Values estimated by a neural network for possibly hypothetical materials (not calculations).

Q: What does ML-r2SCAN+rVV10 give for the aluminum–tin anti-site defect pair in SnAl4S4 (space group Pa-3, No. 205) (charge: 0)?
A: The defect formation energy E_form of a closely spaced antisite pair is 2.23 eV.

Q: What does ML-r2SCAN+D3 give for amorphous Sb22Se16S62 (remark: a learned potential made the glass)?
A: The formation energy E_f is -0.04 eV atom⁻¹.

Q: What does an ML model of a dielectric-dependent hybrid+SOC give for KNb0.25Ta0.75O3/KNbO3 on a (001) SrZr0.75Sn0.25O3 substrate (remark: this method failed a lab check)?
A: The barrier height for holes going from KTa0.75Nb0.25O3 to KNbO3 is -0.13 eV.

Task: estimate the ML-r2SCAN+rVV10 result for a-Ag0.51Te0.29Lu0.2 (remark: a learned potential made the glass).
Answer: ΔEf -0.42 eV atom⁻¹

Q: What does ML-r2SCAN give for the LaRu2/InGaAs2(001) interface?
A: The energy per unit interface area is -1.55 J/m2.

Q: What does ML-HSE06+SOC give for GaP0.0625As0.9375/CdSe0.375S0.625 on a (001) InP substrate (remark: this method failed a lab check)?
A: The barrier height for electrons going from GaAs0.9375P0.0625 to CdS0.625Se0.375 is -0.25 eV.

Q: What does ML-r2SCAN+rVV10 give for Pt(111) (Fm-3m) on top of LaAlO3(110) (Pm-3m), coincidence cell 2 (remark: this method failed a lab check)?
A: The separation work is 1.46 J/m2.

Task: estimate the ML-r2SCAN+rVV10 result for ZrGe2(010) (Cmcm) on top of CdS(110) (F-43m) (remark: this method failed a lab check).
Answer: separation work 1.49 J/m2